* rhombohedral cobalt arsenide sulfide (0001) surface [R3m], from the bulk band edges: ML-HSE06 conduction band minimum below the vacuum level 4.7 eV
* monoclinic Cs2P2S7Y (110) surface [C2], from the bulk band edges: ML-r2SCAN+rVV10 conduction band minimum below the vacuum level 3.0 eV
* hexagonal potassium trichloronickelate(II) [P6_3/mmc], (10-10) surface, from the bulk band edges: ML-HSE06 conduction band minimum below the vacuum level 2.5 eV
* monoclinic BrP7Sr2 (10-2) surface [P2_1], from the bulk band edges: ML-r2SCAN+rVV10 conduction band minimum below the vacuum level 2.8 eV